Estimates for ideal, clean interfaces

P4/mmm CuAu(101) on I4/mcm Pt3Ge(101) by ML-r²SCAN+rVV10 -> W_sep 2.8 J m-2
V2GaC(0001)/AlB2(0001) interface by ML-r²SCAN+rVV10 -> W_sep 6.37 J m-2
ScNiBi(100)/Cs2HgO2(001) interface by ML-r²SCAN+rVV10 -> W_sep 0.82 J m-2
Co2FeAl(110)/monoclinic Al2O3(100) interface by ML-r²SCAN+rVV10 (remark: this method failed a lab check: work of separation) -> W_sep 0.57 J m-2
Rh(001) on top of Si-terminated Ti3SiC2(0001) by ML-r²SCAN+rVV10 (remark: this method has passed no lab check, and failed one on pairs that react) -> W_sep 6.09 J m-2
Nb3Ge(100)/MoN(10-10) interface by ML-r²SCAN+rVV10 -> W_sep 3.54 J m-2
HfMo2(110)/Mo(110) interface by ML-r²SCAN+rVV10 -> W_sep 5.12 J m-2
PbTe(110)/HfGeTe4(010) interface by ML-r²SCAN+rVV10 -> W_sep 0.27 J m-2
R-3m HgIn(01-12) on Im-3m W(100) by ML-r²SCAN+rVV10 -> W_sep 2.94 J m-2
PrMg(110)/ScGe(111) interface by ML-r²SCAN+rVV10 -> W_sep 1.76 J m-2
Mg2GeO4(110)/PtP2(110) interface by ML-r²SCAN+rVV10 -> W_sep 1.75 J m-2
SiC2N4(110)/KO(110) interface by ML-r²SCAN+rVV10 -> W_sep 0.6 J m-2
hexagonal Co(10-10)/tetragonal GeO2(100) interface by ML-r²SCAN+rVV10 (remark: this method failed a lab check: work of separation) -> W_sep 1.12 J m-2
NiB(111)/NiAl(110) interface by ML-r²SCAN+rVV10 -> W_sep 3.36 J m-2
CuAu(101)/Mg2PN3(100) interface by ML-r²SCAN+rVV10 (remark: this method failed a lab check: work of separation) -> W_sep 1.22 J m-2
AgMg(110) on ZrC(001) (rock salt structure) by ML-r²SCAN+rVV10 (remark: this method has passed no lab check, and failed one on pairs that react) -> W_sep 1.57 J m-2